# Machine-learning estimates (not simulated directly)

ML-DFT-r2SCAN run on K₃B₁₀N₁₀ (space group Pna2₁, orthorhombic) finished: upper limit of the phonon spectrum = 1618 1/cm
ML-DFT-r2SCAN run on AgSbMn₄Se₈ (space group Pmn2₁, orthorhombic) finished: vibrational free energy at 100 K = 18 meV per atom
ML-r2SCAN shifted to the HSE06 gap run on LaRh(AlO₃)₂ (space group R3̄, rhombohedral) finished: long-wavelength index of refraction = 2.0
ML-r2SCAN+rVV10 run on Ba3InAs3 (space group Pnma) finished: first-order pressure coefficient of the electronic gap = -27 meV/GPa